Ca₂HfO₄ (I4/mmm), (001) slab by ML-RPBE -> adsorption energy of O by RPBE 2.3 eV
CuIn₃P₂Te₂ (Cmm2), vacant Te site (Va_{Te}) by ML-r2SCAN with HSE06 band edges (remark: further charges may be stable) -> transition level above valence band (+1/0) 0.2 eV
β-(AlₓGa₁₋ₓ)₂O₃ (x = 0.375)/β-(AlₓGa₁₋ₓ)₂O₃ (x = 0.75) heterostructure on a (010) β-Al₁.₅In₀.₅O₃ substrate by an ML model of a dielectric-dependent hybrid with spin–orbit coupling (remark: this method failed a lab check) -> hole barrier from the first layer into the second 0.2 eV
CaAu2S2 (P41212) by ML-r²SCAN -> hole mass 1.0 m_e
LaMo₆OSe₇ (C2/m) by ML-r²SCAN -> plasma frequency 1.2 eV
a-Te₀.₇₆As₀.₁₈Se₀.₀₆ by an ML model of a learned potential -> density 5.6 g/cm³
Nb₃Te/diamond (100) by ML-r2SCAN with HSE06 band edges (remark: this method failed a lab check) -> electron barrier 3.9 eV
a-B₀.₅₂Mg₀.₃₅Zr₀.₁₃O₁.₃₉ by ML-r2SCAN+rVV10 (remark: a learned potential made the glass) -> density 3.0 g/cm³
BaN₈SrV₄ (P3̄1m) by ML-r²SCAN -> electronic permittivity by r2SCAN 7.7
As₁₂Ge₃Sn₂Sr₅ (Pbam), Sr-on-Sn antisite defect (Sr_{Sn}) by ML-r2SCAN+rVV10 with HSE06 band edges (remark: further charges may be stable) -> transition level above valence band (0/-1) 0.3 eV
monolayer ZrS₂/NbC (100) interface by ML-r2SCAN+rVV10 -> unrelaxed work of separation 1.1 J/m²
DyBr3 (Cmcm) by ML-HSE06 -> electronic permittivity 4.0
film of Dy (101̄1) on Ba₃V₂O₈ (011̄2) by ML-r2SCAN+rVV10 (remark: this method failed a lab check) -> work of separation 1.4 J/m²
W₃Ta deposited on a-Al₂O₃ by ML-r²SCAN (remark: a learned potential made the glass) -> unrelaxed work of separation 2.7 J/m²
MgS0.9375Te0.0625/In0.375Al0.625As0.4375Sb0.5625 on GaAs0.125P0.875(001) by ML-HSE06 with spin–orbit coupling (remark: this method failed a lab check) -> hole barrier from the first layer into the second -2.4 eV
Ba₃Be₃₉HfIr₂Zn (Imm2) by ML-r²SCAN -> plasma frequency 2.8 eV
lanthanum oxysulphide (I4/mmm), (001) slab by ML-r2SCAN+rVV10 -> surface energy 0.9 J/m²
Ag(001) on YOF(0001) (rhombohedral oxyfluoride structure) by ML-r2SCAN+rVV10 (remark: this method failed a lab check) -> work of separation 0.4 J/m²
a-In₀.₃₄Al₀.₂₆Sn₀.₂₆Zr₀.₁₄O₁.₇ by ML-r2SCAN+rVV10 (remark: a learned potential made the glass) -> Young's modulus 126 GPa
amorphous Ti61Ca25Ir6P8 by ML-r²SCAN (remark: a learned potential made the glass; the modulus is about 15% above a fully relaxed glass's) -> Young's modulus 57 GPa
FeLi₅O₄ (Pmn2₁) by ML-r2SCAN+U (remark: without LO-TO splitting) -> highest zone-center phonon frequency 705 cm⁻¹
BCu₃Li (P6̄2m), (112̄0) slab by ML-RPBE -> adsorption energy of H by RPBE -0.4 eV
SrNd4Si3O13 (P63) by ML-r²SCAN -> formation energy -3.5 eV per atom
BCo₂O₆P (P1) by ML-r2SCAN+rVV10 -> formation energy -2.0 eV per atom